README: all listed values are machine-learned estimates of what the stated method would give and should not be cited as calculations or measurements. Some random noise has been added.

The ML-r2SCAN dopant segregation energy for Co at an interstitial site at the Ge(001) face beneath a layer of TiPt3 (remark: an idealized interface) is -1.32 eV.
The ML-r2SCAN number for the minimum segregation energy (interface minus semiconductor interior, at the most favourable site) of the O interstitial at the buried interface of Y-covered Si(111) (remark: an idealized interface) is -1.88 eV.
This section concerns B on a host lattice site at the buried interface of CaGe2-covered Si(111) (remark: an idealized interface), whose segregation energy (dopant energy at the best interface site minus that inside the semiconductor) in ML-r2SCAN is 0.2 eV.
What does ML-r2SCAN give for the solute segregation energy (energy with the dopant at its preferred interface site less that with it in the semiconductor) of the Pd/Ge(001) interface with interstitial N (remark: an idealized interface)? -1.17 eV.
For a single Al atom replacing Si where Ba meets Si(001) (remark: an idealized interface), we find the ML-r2SCAN interface segregation energy (referenced to the dopant inside the semiconductor, negative if the best interface site attracts it) to be -1.70 eV.
The ML-r2SCAN prediction for the segregation energy (final minus initial energy as the dopant leaves the semiconductor interior for the best interface site) of Nb3Ge on Si(111) with the Pt interstitial at the interface (remark: an idealized interface) is -2.0 eV.
Note that the ML-r2SCAN segregation energy (negative when the best interface site is more stable than a site inside the semiconductor) for the Cl interstitial at the plane of contact between TiB2 and Si(111) (remark: an idealized interface) is -1.6 eV.
When the Cr interstitial at the interface of Si(110) with an overlayer of V (remark: an idealized interface) is treated with ML-r2SCAN, the segregation energy (dopant energy at the best interface site minus that inside the semiconductor) is -2.92 eV.
Applied to the As-on-Si substitution at the SiGe(110) face beneath a layer of Zr5Ge3 (remark: an idealized interface), ML-r2SCAN gives the interface segregation energy (lowest-energy interface site minus semiconductor bulk site) as -1.24 eV.
